Estimated by a model fitted to DFT

At the ML-estimated r²SCAN+rVV10 level, the cubic YB$_{12}$ (100)/cubic NaCl (100) interface (remark: this method failed a lab check: work of separation) shows an ideal work of separation of 0.4 J m-2.